Estimates, from a fitted model

Columns: ML-estimated total thermal conductivity [W m⁻¹ K⁻¹]; ML-estimated Debye temperature θ_D [K]; ML-estimated ΔH_f [eV/at.]; ML-estimated atomic volume Ω [Å³ per atom]; ML-estimated melting temperature T_m [K]
Hf₄As₃ [Cm, #8] is 5.0 281 -1.04 18.97 2329
KYSiS₄ is 1.6 261 -1.66 24.5 1323
Ir₀.₆₇S₁.₆Te₀.₄ is 6.4 302 -0.43 18.83 1320
RhF2 is 15 310 -1.64 12.46 1231
AuSiTi is 7.3 348 -0.55 15.75 1722
Ga4TeS8 is 1.5 253 -0.69 23.6 1110
CuBiSI2 is 0.57 149 -0.36 29.1 796
ZrCoP is 10 529 -1.19 13.98 2137
P₂S₃ [P2₁2₁2₁, #19] is 2.8 222 -0.26 23.4 564
Rb₂AgSb is 0.8 133 -0.41 37.2 852
Na₂Zn₃O₄ [C2/c, #15] is 5.0 404 -1.72 12.72 1431
Ba₀.₉₂Ca₀.₀₈ZrGe₃O₉ is 2.2 415 -2.59 15.16 1817
CoO₁.₈S₀.₂ is 4.2 454 -1.42 10.96 1464
YBS3 is 2.4 352 -1.46 19.41 1360
ZnSn0.98Mg0.02PAs is 3.6 311 -0.28 23.8 1111
AgInGa₄Se₈ is 1.3 219 -0.66 25.2 1207
AgSe₂ is 5.9 186 -0.08 22.7 802
Na₂TiO₃ is 2.9 469 -2.68 13.04 1273
Yb2Zr2S7 is 1.3 288 -1.98 21.8 1709
Sc₀.₁₆Ga₀.₈₄N [P6₃mc, #186] is 15 591 -0.90 11.81 2152
Gd₂Er₂Lu₂Ge₆O₂₁ is 2.9 402 -2.90 13.37 1922
Nb5Se2 is 9 345 -0.51 17.80 1918
TiAs₂ [C2/m, #12] is 5.9 443 -0.70 16.87 1525
TlCrTe₂ is 1.1 160 -0.38 27.6 1106